Learned estimates of DFT results for materials that may not exist.

[ML-r2SCAN] NbBeSi in Immm: formation energy from the elements = -0.4 eV atom⁻¹
[ML-r2SCAN] Sc5Ni2Bi in I4/mcm: formation energy from the elements = -0.5 eV atom⁻¹
[ML-r2SCAN+rVV10] C2H18N8Te8V2 in P-1: formation energy from the elements = -0.3 eV atom⁻¹
[ML-r2SCAN] WPd12Al3 in P4/mmm: formation energy from the elements = -0.5 eV atom⁻¹
[ML-r2SCAN] Mg2ZnMoO6 in R3: formation energy from the elements = -2.4 eV atom⁻¹
[ML-r2SCAN] Sc2Mn3N6 in C2/m: formation energy from the elements = -1.0 eV atom⁻¹
[ML-r2SCAN+rVV10] RaGaAlTe4 in Ama2: formation energy from the elements = -1.0 eV atom⁻¹
[ML-r2SCAN+U+rVV10] K9Fe2Co4Br27 in Pm: formation energy from the elements = -1.2 eV atom⁻¹
[ML-r2SCAN] Ta4NiAs in P4/mcc: formation energy from the elements = -0.4 eV atom⁻¹
[ML-r2SCAN] Nb3Ga3Co5Si3Ni2Ru3 in Pmm2: formation energy from the elements = -0.4 eV atom⁻¹
[ML-r2SCAN] La2Np4Te18I3 in Amm2: formation energy from the elements = -1.0 eV atom⁻¹
[ML-r2SCAN] CaSi2IrSO9 in P-1: formation energy from the elements = -2.2 eV atom⁻¹